Estimated by a model fitted to DFT

Mn5Si3-type Y5Si3(10-10)/orthorhombic CaCl2(010) stack
functional: surrogate r²SCAN+rVV10
remark: this method failed a lab check: work of separation
work of separation W_sep: 0.9 J m⁻²